Learned estimates of DFT results for real and hypothetical materials

Fd-3m Si(100) on Fm-3m CrN(100)
functional: ML-r²SCAN+rVV10
remark: this method failed a lab check
work of separation: 1.8 J/m²

BaCu2GeSe4 (space group P3121), N on Se's site
functional: ML-DD-RSH-CAM
remark: further charges may be stable
transition level above valence band (0/-1): 0.9 eV

monoclinic Zn2CdS3 (space group Cc, no. 9), H interstitial (H_{i}), optimal growth conditions for forming the defect
functional: ML-r²SCAN with HSE06 band edges
remark: further charges may be stable
formation energy with Fermi level in mid gap: 1.7 eV

trigonal AlMnMoC (space group P-3m1, no. 164)
functional: ML-DFT-r2SCAN
mean linear thermal expansion at 300 K: 8 ppm/K

ThFe4Ga (space group F-43m)
functional: ML-DFT-r2SCAN
plasma frequency: 2.8 eV

Be3Mo on amorphous HfO2 with 4.5 O/nm² between them
functional: ML-DFT-r2SCAN
remark: a learned potential made the glass; this method failed a lab check
effective work function: 3.8 eV

In0.5625Ga0.4375As/Al0.3125Ga0.6875P on a (001) InP substrate
functional: ML-HSE06 + SOC
remark: this method failed a lab check
hole barrier from the first layer into the second: 0.2 eV

KFeGe3O8 (space group P-1)
functional: ML-r²SCAN+U
bulk modulus: 49 GPa

SnO(001) grown on ZrO2(100) (P42/mnm)
functional: ML-r²SCAN+rVV10 with HSE06 band edges
valence offset (film less substrate): 3.8 eV

monoclinic RbFrSb2O4 (space group C2, no. 5)
functional: ML-DFT-r2SCAN
hole mass: 2.9 m_e

tetragonal BiInLa (space group I4/mmm, no. 139)
functional: ML-r²SCAN+rVV10
plasma frequency: 3.8 eV

orthorhombic Zn2MgS3 (space group Fdd2, no. 43)
functional: ML-DFT-r2SCAN
remark: without LO-TO splitting
highest zone-center phonon: 369 cm-1